Crystal & Symmetry & Case & Functional & Remark & Result \\
\hline
WSnF$_6$ & C2/c, no. 15 & - & ML-HSE06 & - & ε$_{inf}$ 2.82 \\
Si0.5Ge0.5/Si0.59375Ge0.40625 on Si0.75Ge0.25(110) & - & - & ML-HSE06 + SOC & this method failed a lab check & conduction-band offset (Si$_{0.59375}$Ge$_{0.40625}$ minus Si$_{0.5}$Ge$_{0.5}$) -0.03 eV \\
spinel-type MgAl$_2$O$_4$ (001)–Pb (001) interface & - & - & ML-r2SCAN+rVV10 with HSE06 band edges & - & Schottky barrier height for electrons 3.19 eV \\
a-Ti$_{0.9}$Tb$_{0.1}$O$_{1.95}$ in contact with Ga$_2$AsP & - & - & ML-r2SCAN with hybrid band edges & a learned potential made the glass; this method failed a lab check; 4f levels left out & conduction band discontinuity (Ti$_{0.9}$Tb$_{0.1}$O$_{1.95}$ minus Ga$_2$AsP) 0.24 eV \\
KPd2In3 & Cmcm & (310) surface & ML-r2SCAN+rVV10 & - & surface energy per unit area 0.80 J m⁻² \\
two-layer Nb$_2$PdSe$_6$ & - & - & ML-r2SCAN+rVV10 & this method failed a lab check & energy per unit area required to separate the layers 0.355 J m⁻² \\
amorphous Ho1O1.29N0.14 on InP & - & - & ML-r2SCAN with hybrid band edges & a learned potential made the glass; this method failed a lab check; 4f levels left out & conduction band discontinuity (Ho$_1$O$_{1.29}$N$_{0.14}$ minus InP) 2.14 eV \\
diamond (110)–VSb$_2$ interface & - & - & ML-r2SCAN with HSE06 band edges & this method failed a lab check & Schottky barrier height for electrons 4.13 eV \\
Cu2ScGaO4 & P-3m1 & interstitial H & ML-HSE06 & further charges may be stable & acceptor level (0/-1) above E$_v$ 2.08 eV \\
film of cubic MgAl$_2$O$_4$ (110) on tetragonal K$_2$HgO$_2$ (001) & - & - & ML-r2SCAN+rVV10 with HSE06 band edges & - & valence-band offset (MgAl$_2$O$_4$ minus K$_2$HgO$_2$) -1.47 eV \\
Li$_7$PdSi$_2$ & I4/mmm, no. 139 & - & ML-r²SCAN & - & bare plasma frequency ω$_{pl}$ 4.13 eV \\
GaN (10-10)–ScPd$_3$ interface & - & - & ML-r2SCAN with HSE06 band edges & this method failed a lab check & Schottky barrier height for electrons 0.88 eV \\
a-Te–Ba–O–N (32.4 at.% Te, 2.8 at.% Ba, 58.9 at.% O and 5.8 at.% N) & - & - & ML-r²SCAN & a learned potential made the glass & predicted E$_g$ (with band tails) 2.16 eV \\
As$_2$Te$_3$ & P2$_1$/c, no. 14 & substitutional palladium on the arsenic site (Pd$_{\mathrm{As}}$), at the allowed chemical potentials that minimize its formation energy & ML-r2SCAN+rVV10 with HSE06 band edges & further charges may be stable & defect formation enthalpy with the Fermi energy at midgap 1.13 eV \\
Sc3In2Co3O12 & Ia-3d & (100) surface & ML-r²SCAN & - & surface energy per unit area 1.50 J m⁻² \\
GaInZn$_3$O$_6$(100) surface & Cm, no. 8 & - & ML-r²SCAN & - & surface energy per unit area 1.05 J m⁻² \\